Estimated by a model fitted to DFT

## orthorhombic Sr$_3$GeO(100)/tetragonal CuBSe$_2$(110) interface
ML-estimated r²SCAN+rVV10 results
separation work: 1.4 J m⁻²

## fcc Ac(110)/bcc Mo(111) interface
ML-estimated r²SCAN+rVV10 results
separation work: 2.9 J m⁻²